Machine-learning estimates, not calculations

According to ML-r²SCAN+rVV10, the orthorhombic InGaN2 (100) [wurtzite (11-20)]/cubic C (100) interface has a work per unit area to separate the interface into two free surfaces of 4.55 J/m^2.